# Surrogate-model predictions (not calculations)

Zr2Ga/InAs(001) Schottky junction by ML-r2SCAN with HSE06 band edges (remark: this method failed a lab check) -> Schottky barrier to the conduction band -0.45 eV
W5Si3 on GaN(000-1) by ML-r2SCAN with HSE06 band edges (remark: this method failed a lab check) -> Schottky barrier to the conduction band 0.28 eV
Ni4B3/InAlP2(110) Schottky junction by ML-r2SCAN with HSE06 band edges (remark: this method failed a lab check) -> Schottky barrier to the conduction band 0.99 eV
MnSi/CdZnTe2(001) Schottky junction by ML-r2SCAN with HSE06 band edges (remark: this method failed a lab check) -> Schottky barrier to the conduction band 0.77 eV
Ti2Cu3/AlN(0001) Schottky junction by ML-r2SCAN with HSE06 band edges (remark: this method failed a lab check) -> Schottky barrier to the conduction band 2.81 eV
Zr3Si2/AlGaN2(0001) Schottky junction by ML-r2SCAN with HSE06 band edges (remark: this method failed a lab check) -> Schottky barrier to the conduction band 0.79 eV
PtTe2 on GaAs(001) by ML-r2SCAN with HSE06 band edges (remark: this method failed a lab check) -> Schottky barrier to the conduction band 0.86 eV
NbRh3/Ga2AsP(001) Schottky junction by ML-r2SCAN with HSE06 band edges (remark: this method failed a lab check) -> Schottky barrier to the conduction band 1.00 eV
RhO2/O-terminated diamond(001) Schottky junction by ML-r2SCAN with HSE06 band edges (remark: this method failed a lab check) -> Schottky barrier to the conduction band 3.05 eV
TaIr on 3C-SiC(001) by ML-r2SCAN with HSE06 band edges (remark: this method failed a lab check) -> Schottky barrier to the conduction band 0.66 eV
TiC/ZnTe(001) Schottky junction by ML-r2SCAN with HSE06 band edges (remark: this method failed a lab check) -> Schottky barrier to the conduction band 0.85 eV
NiB/4H-SiC(0001) Schottky junction by ML-r2SCAN with HSE06 band edges (remark: this method failed a lab check) -> Schottky barrier to the conduction band 1.73 eV
ZrAl3 on GaP(001) by ML-r2SCAN with HSE06 band edges (remark: this method failed a lab check) -> Schottky barrier to the conduction band 1.02 eV
HfB2 on Si(001) by ML-r2SCAN with HSE06 band edges (remark: this method failed a lab check) -> Schottky barrier to the conduction band 0.40 eV
YAg on In2AsP(110) by ML-r2SCAN with HSE06 band edges (remark: this method failed a lab check) -> Schottky barrier to the conduction band -0.22 eV
TiAl3 on AlN(10-10) by ML-r2SCAN with HSE06 band edges (remark: this method failed a lab check) -> Schottky barrier to the conduction band 2.45 eV
FeB4/ZnO(000-1) Schottky junction by ML-r2SCAN with HSE06 band edges (remark: this method failed a lab check) -> Schottky barrier to the conduction band -0.27 eV
PdGe/3C-SiC(110) Schottky junction by ML-r2SCAN with HSE06 band edges (remark: this method failed a lab check) -> Schottky barrier to the conduction band 0.64 eV
TiPt8/GaN(10-10) Schottky junction by ML-r2SCAN with HSE06 band edges (remark: this method failed a lab check) -> Schottky barrier to the conduction band 1.07 eV
NbNi3/Si(001) Schottky junction, with B segregated at the interface by ML-r2SCAN with HSE06 band edges (remark: this method failed a lab check) -> Schottky barrier to the conduction band 0.56 eV
PtSn4/ZnO(0001) Schottky junction by ML-r2SCAN with HSE06 band edges (remark: this method failed a lab check) -> Schottky barrier to the conduction band -0.13 eV
Ti3SiC2/diamond(001) Schottky junction by ML-r2SCAN with HSE06 band edges (remark: this method failed a lab check) -> Schottky barrier to the conduction band 3.99 eV
TiTe/ZnO(10-10) Schottky junction by ML-r2SCAN with HSE06 band edges (remark: this method failed a lab check) -> Schottky barrier to the conduction band -0.41 eV
MoN/In2AsP(110) Schottky junction by ML-r2SCAN with HSE06 band edges (remark: this method failed a lab check) -> Schottky barrier to the conduction band -0.13 eV
Ti2AlC/β-Ga2O3(-201) Schottky junction by ML-r2SCAN with HSE06 band edges (remark: this method failed a lab check) -> Schottky barrier to the conduction band -0.40 eV
MoP on AlGaN2(0001) by ML-r2SCAN with HSE06 band edges (remark: this method failed a lab check) -> Schottky barrier to the conduction band 1.82 eV
Cu/Ge(001) Schottky junction by ML-r2SCAN with HSE06 band edges (remark: this method failed a lab check) -> Schottky barrier to the conduction band 0.55 eV
Ta3Sn/Si(110) Schottky junction by ML-r2SCAN with HSE06 band edges (remark: this method failed a lab check) -> Schottky barrier to the conduction band 0.38 eV
NbRh/InGaAs2(110) Schottky junction by ML-r2SCAN with HSE06 band edges (remark: this method failed a lab check) -> Schottky barrier to the conduction band -0.08 eV
Sc5Sn3/c-BN(001) Schottky junction by ML-r2SCAN with HSE06 band edges (remark: this method failed a lab check) -> Schottky barrier to the conduction band 3.10 eV
ZrOs2/GaN(10-10) Schottky junction by ML-r2SCAN with HSE06 band edges (remark: this method failed a lab check) -> Schottky barrier to the conduction band 0.92 eV
YH2/InGaAs2(001) Schottky junction by ML-r2SCAN with HSE06 band edges (remark: this method failed a lab check) -> Schottky barrier to the conduction band -0.34 eV